According to ML-r²SCAN, ScIr<sub>2</sub>Si<sub>2</sub> (space group #167) has an E<sub>form</sub> of -1.0 eV/atom.

At the ML-r2SCAN with HSE06 band edges level, a Te dopant on an As site in CoAs<sub>3</sub> (space group #204) (remark: further charges may be stable) shows an acceptor ionization energy (0/-1) of 0.4 eV.

According to ML-r²SCAN, CdCrO<sub>4</sub> (space group #14) has a hole effective mass of 3 m0.

According to ML-r2SCAN+rVV10, bilayer Ti2PTe2 (remark: this method failed a lab check) has a W<sub>sep</sub> of 0.37 J m⁻².

At the ML-r2SCAN with HSE06 band edges level, Ni3Sn4 on AlGaN2(0001) (remark: this method failed a lab check) shows an n-type SBH of 1.7 eV.

According to ML-r²SCAN, CaLa<sub>3</sub>Hf<sub>4</sub>S<sub>3</sub>N<sub>7</sub> (space group #2) (calculated at 300 K) has a lattice thermal conductivity without isotope scattering of 5 W m⁻¹ K⁻¹.

According to ML-r²SCAN, Co<sub>73</sub>Hf<sub>15</sub>Mo<sub>12</sub> metallic glass (at.%) (remark: a learned potential made the glass; the modulus is about 15% above a fully relaxed glass's) has a modulus of elasticity of 150 GPa.

At the ML-r²SCAN level, La<sub>3</sub>Mg<sub>4</sub>Ge<sub>4</sub> (space group #71) shows a modulus of rigidity of 43 GPa.

At the ML-BEEF-vdW, on RPBE's structures level, Ta<sub>3</sub>Fe<sub>2</sub>NiPd<sub>18</sub>(001) (space group #139) shows an E<sub>ads</sub> of CH<sub>3</sub> (BEEF-vdW) of 0.8 eV.

According to ML-r2SCAN+rVV10 with HSE06 band edges, a film of P2<sub>1</sub>/m PbTi<sub>3</sub>O<sub>7</sub> (101) on P-4m2 AlGaAs<sub>2</sub> (001) [zincblende (100)] has an E<sub>v</sub>(PbTi<sub>3</sub>O<sub>7</sub>) - E<sub>v</sub>(AlGaAs<sub>2</sub>) of -2.3 eV.

At the ML-r2SCAN and r2SCAN+rVV10 level, BiSbTe<sub>3</sub> (space group #10) shows an ε<sub>s</sub> of 109.

According to ML-r²SCAN, Hf<sub>6</sub>Fe<sub>6</sub>B (space group #227) has a bulk modulus of 145 GPa.

According to ML-r2SCAN+rVV10 with HSE06 band edges, the P4<sub>2</sub>/mnm MoO<sub>2</sub> (100)/Pmc2<sub>1</sub> ScAlN<sub>2</sub> (010) [wurtzite (10-10)] interface (remark: this method failed a lab check) has an n-type SBH of 2.9 eV.

According to ML-r2SCAN+rVV10 with HSE06 band edges, a Pm dopant on a Gd site in Gd<sub>2</sub>HfS<sub>5</sub> (space group #62) (under the most favorable growth conditions for the defect) (remark: further charges may be stable) has a formation energy ΔE<sub>f</sub> with the Fermi level at the center of the bandgap of 0.1 eV.

According to ML-HSE06, Al on Si's site in Cu2HgSiTe3Se (space group Cm) (remark: further charges may be stable) has an acceptor ionization energy (0/-1) of 0.0 eV.

According to ML-r2SCAN with HSE06 band edges, Ir<sub>2</sub>Si on ZnO (10-10) (remark: this method failed a lab check) has an n-type SBH of -0.1 eV.

At the ML-r2SCAN+rVV10 with HSE06 band edges level, a film of Imma Ca<sub>3</sub>GeO (110) on P-43m Cu<sub>3</sub>TaSe<sub>4</sub> (100) shows an E<sub>v</sub>(Ca<sub>3</sub>GeO) - E<sub>v</sub>(Cu<sub>3</sub>TaSe<sub>4</sub>) of 2.2 eV.

According to ML-PBEsol, La6BeSe5 (space group C2/m) has a resistivity ρ at 300 K of 35 μΩ-cm.

According to ML-r2SCAN with hybrid band edges, amorphous Sn<sub>0.8</sub>Dy<sub>0.2</sub>O<sub>1.9</sub>/MoS<sub>2</sub> monolayer (remark: a learned potential made the glass; this method failed a lab check; 4f levels left out) has a ΔE<sub>c</sub> (Sn<sub>0.8</sub>Dy<sub>0.2</sub>O<sub>1.9</sub> relative to MoS<sub>2</sub>) of -0.7 eV.

At the ML-r2SCAN+rVV10 level, a-Ta<sub>2</sub>O<sub>5</sub>–ZrO<sub>2</sub>–ZnO (41.8 mol% Ta<sub>2</sub>O<sub>5</sub>, 38.3 mol% ZrO<sub>2</sub>, 19.9 mol% ZnO) (remark: a learned potential made the glass) shows a formation energy relative to the pure elements of -3.1 eV/atom.

At the ML-HSE06 level, AuYSe<sub>2</sub> (space group #13) shows a predicted band gap of 1.9 eV.

At the ML-HSE06 with spin–orbit coupling level, In<sub>x</sub>Al<sub>1−x</sub>Sb (x = 0.8125)/AlP on a (001) InSb substrate (remark: this method failed a lab check) shows an E<sub>v</sub>(In<sub>0.8125</sub>Al<sub>0.1875</sub>Sb) - E<sub>v</sub>(AlP) of 0.4 eV.

According to ML-r²SCAN, Al and Ga on each other's sites in GaAlSb2 (space group R3m) (charge: 0) has a total energy change on exchanging the positions of two nearby atoms of 0.0 eV.

At the ML-r²SCAN level, a V<sub>3</sub>Al electrode on amorphous ZrO<sub>2</sub> (remark: a learned potential made the glass; this method failed a lab check) shows an eWF of 3.9 eV.